Surrogate-model predictions

1. film of tetragonal W2B(101) on tetragonal AgInSe2(101): surrogate r2SCAN+rVV10 (remark: this method failed a lab check: work of separation) work of separation 2.4 J/m^2
2. P63/mmc Hf(10-10) on P-62m CaAgP(10-10): surrogate r2SCAN+rVV10 (remark: this method failed a lab check: work of separation) work of separation 2.8 J/m^2
3. Au(001) in contact with PdSi(011) (MnP type): surrogate r2SCAN+rVV10 (remark: this method has passed no lab check, and failed one on pairs that react) work of separation 2.5 J/m^2
4. film of Mn5Si3-type Ti5Si3(0001) on cubic Ar(111): surrogate r2SCAN+rVV10 (remark: this method failed a lab check: work of separation) work of separation 0.2 J/m^2
5. film of tetragonal Zr2Ni(101) on cubic YPt3(100): surrogate r2SCAN+rVV10 work of separation 5.3 J/m^2
6. film of rhombohedral MgPdF6(01-12) on monoclinic Bi2O3(010): surrogate r2SCAN+rVV10 work of separation 0.5 J/m^2
7. film of tetragonal K2PtCl4(111) on orthorhombic LaAsTe(001): surrogate r2SCAN+rVV10 work of separation 0.6 J/m^2
8. Rh(001) in contact with TiSi-terminated Ti5Si3(10−11) (Mn5Si3 type): surrogate r2SCAN+rVV10 (remark: this method has passed no lab check, and failed one on pairs that react) work of separation 5.6 J/m^2